These calculated values have been blurred a little, so none is exact.

The entry for In₀.₂₅Al₀.₇₅As₀.₄₃₇₅P₀.₅₆₂₅/gallium arsenide grown on GaAs(001) records the approximate HSE06+SOC hole barrier from the first layer into the second layer as about -0.66 eV.
For Auᵢ diffusion in zinc-blende boron arsenide (singly negative), approximate r²SCAN gives the upper bound to the energy barrier for migration in three dimensions as 2.0 eV.
Approximate PBE0 puts the (−1/−3) transition level above the valence band for an oxygen divacancy (V(O)–V(O)) in C-type yttria (remark: at or just beyond a band edge in HSE06) at 5.6 eV.
Note that the approximate HSE binding energy E_b (positive if bound) for n-type limit, E_F = E_c for C on O's site next to In on Ga's site in β-Ga2O3 (C2/m) is -0.6 eV.
At the approximate HSE06+SOC level, the electron barrier from the first layer into the second layer for In₀.₇₅Al₀.₂₅As₀.₃₁₂₅P₀.₆₈₇₅/indium phosphide grown on InP(001) is -0.08 eV.
For indium occupying Ge or Si lattice sites at the interface of germanium on (111)-oriented silicon (1.95×10¹⁴ per cm²), approximate r²SCAN gives the E_seg (from bulk Ge) as -0.02 eV.
For Liᵢ diffusion in gallium(III) phosphide (GaP) (singly positive), approximate HSE gives the migration barrier in all three dimensions as 0.46 eV.
Density functional theory with approximate r²SCAN puts the segregation energy from bulk Al₀.₂₅Ga₀.₇₅N for Fe in place of Al or Ga at the interface of Al0.25Ga0.75N on GaN(0001) (2.85×10¹⁴ per cm²) at about 0.0 eV.
Checked the approximate HSE E_seg (from bulk Ge) for O as an interstitial at the interface of Si0.5Ge0.5 on Ge(001) (1.55×10¹⁴ per cm²) (remark: the alloy is an ordered stand-in) and got -1.74 eV.
For a Σ3(111) grain boundary in Mo with S at interstitial site 1, the approximate r2SCAN (Ansatz, on a learned potential's structure, mesh ang: 32) segregation energy per defect is -1.92 eV.
Result for a niobium arsenide (001) contact to iron diphosphide (101) (remark: this method failed a lab check: a barrier's change between two metals on one substrate), approximate r2SCAN+rVV10 with HSE06 band edges level, Schottky barrier height for holes: about 1.5 eV.
For the electron barrier from the first layer into the second layer of Al₀.₇₅Ga₀.₂₅As/In₀.₆₂₅Al₀.₃₇₅As₀.₁₂₅P₀.₈₇₅ grown on GaAs(001), approximate HSE06+SOC yields about 0.22 eV.
System: In_Al or In_Ga at the Al₀.₅Ga₀.₅As/GaAs(001) interface (1.56×10¹⁴ per cm²); functional: approximate r²SCAN; change in the band offsets of Al₀.₅Ga₀.₅As relative to GaAs: 0.02 eV.
